Wherever a method is named below, the value is a machine-learned estimate of what it would give, not a calculation or measurement. Some random noise has been added.

Method: ML-r2SCAN; property: relaxed film-substrate work of separation; structure: SiO2(101) (α-cristobalite structure) coated with Pt(111), with O at 4.9 atoms per nm² at the boundary (remark: not checked against measurements); value: 0.0 J/m2.
The ML-r2SCAN number for the film-substrate work of separation (including relaxation, with the impurity remaining on the surface where it is more stable) of Al-ended Ti2AlN(0001) (211 MAX structure) coated with Ag(001), with 13.1 S atoms per square nanometre at the boundary (remark: not checked against measurements) is 0.2 J/m².
Q: What is the ML-r2SCAN relaxed separation energy per unit area for Mg(0001) on rhombohedral MoB2-type MoB2(10-14) with N at a coverage of 0.77 ML between them (remark: not checked against measurements)? A: 2.1 J/m².
The ML-r2SCAN value of the relaxed work of separation for an interface holding 1.3e15 atoms/cm² of S between Ta(110) and AlN(11-20) (wurtzite structure) (remark: not checked against measurements) is 0.5 J/m².
Our ML-r2SCAN+rVV10 estimate of the impurity-modified work of separation for Cu3Au(111) on rutile-type IrO2(110) with S at a coverage of 1/3 ML between them (remark: this method has passed no lab check, and failed one on pairs that react) is 0.91 J/m².
If you need the work of adhesion (energy per area to part the interface into relaxed surfaces, leaving the impurity where the energy is lower) for the Ni(111)/AlN(10-10) (wurtzite structure) stack with H at an areal density of 8.9 nm^-2 between the layers (remark: not checked against measurements), ML-r2SCAN gives about 1.4 J/m².
Our ML-r2SCAN estimate of the work of separation (relaxed separated slabs minus the joined interface, per unit area, with the impurity on its preferred side) for the Nb(110)/rock salt-type NaCl(110) boundary decorated with O at an areal density of 3.8 nm^-2 (remark: not checked against measurements) is about 0.44 J/m².
The ML-r2SCAN+rVV10 result for the work of separation (relaxed, with the impurity staying on whichever surface gives the lower energy) of Ag(001) in contact with W-ended WC(0001) (tungsten carbide structure) across an interface containing an amount of B equivalent to 0.73 ML (remark: this method has passed no lab check, and failed one on pairs that react) is about 2.40 J/m2.
The table lists the ML-r2SCAN+rVV10 work of separation (relaxed separated slabs minus the joined interface, per unit area, with the impurity on its preferred side) for the Ag(111)/C40-type VSi2(11-21) boundary decorated with 0.43 ML of Cl (remark: this method has passed no lab check, and failed one on pairs that react) as about 0.8 J/m².
According to ML-r2SCAN, the relaxed separation work (lower of the values for leaving the impurity on the film or on the substrate) for the NiAl(110)/MoC(10-10) (tungsten carbide structure) interface after the addition of C impurities at 5.4e14 cm⁻² (remark: not checked against measurements) equals 1.72 J/m².
Note on the Sb(0001)/B-ended aluminium diboride-type ScB2(11-21) junction incorporating Cr impurities at 6.7e14 cm⁻² (remark: this method has passed no lab check, and failed one on pairs that react): work of separation (relaxed separated slabs minus the joined interface, per unit area, with the impurity on its preferred side) with ML-r2SCAN+rVV10 is 1.81 J/m2.
Evaluating the film-substrate work of separation (including relaxation, with the impurity remaining on the surface where it is more stable) for the Pd(111)/rutile-type OsO2(110) boundary decorated with B at a coverage of 0.20 ML (remark: this method has passed no lab check, and failed one on pairs that react) with ML-r2SCAN+rVV10 gives about 2.3 J/m2.
Estimated interfacial work of separation for the Ni(111)/polar orthorhombic hafnia-type ZrO2(100) junction incorporating 7.8 atoms/nm² of H (remark: not checked against measurements) (ML-r2SCAN): about 0.56 J/m².
This section concerns the Ni(111)/tetragonal zirconia-type ZrO2(101) interface after the addition of S at 6.6 atoms per nm² (remark: this method failed a lab check: a work of adhesion's change between two substrates), whose relaxed separation energy per unit area in ML-r2SCAN+rVV10 is 0.4 J/m².
ML-r2SCAN predicts the relaxed work of separation for In(101) bonded to caesium chloride-type RuSi(110) with 8.4e14 atoms/cm² of O in between (remark: not checked against measurements) to be about 0.97 J/m2.
Modelling Sr(001) on ZrC(001) (rock salt structure) with S impurities at 1.3e15 cm⁻² where the two meet (remark: not checked against measurements) with ML-r2SCAN, one finds that the work of separation is 0.01 J/m2.
With ML-r2SCAN, the film-substrate work of separation (including relaxation, with the impurity remaining on the surface where it is more stable) for an overlayer of W(110) on N-ended ε-TaN-type TaN(11-21) with a sheet density of 8.6e14 S atoms per cm² at the buried interface (remark: not checked against measurements) is 1.3 J/m².
